| Compound | Symmetry | Method | Result |
|---|---|---|---|
| RhHf7(P2O7)8 | P1 | ML-r2SCAN meta-GGA | high-frequency dielectric constant 2.90 |
| triclinic Sr₇Li₇Al₁₅Ga₇N₂₉ | No. 2 | ML-r2SCAN meta-GGA | incompressibility 141 GPa |